ML estimates for real and hypothetical materials (not first-principles results)

Co-Ir compound Co13Ir3 in P-6m2 | ML-r2SCAN | estimated band-gap energy 0.00 eV